# Estimates from a network trained on simulations for possibly hypothetical materials (not calculations)

formula	symmetry	case	method	ionization energy [eV]
monoclinic RbSrInO<sub>3</sub>	P2, #3	(100) surface plane	ML-DFT-r2SCAN	3.73